Neural-network predictions (not first-principles results)

When P on Al's site in AlGaP2 (I-42d) is calculated with ML-DD-RSH-CAM (remark: further charges may be stable), the transition level above valence band (+1/0) is 1.6 eV.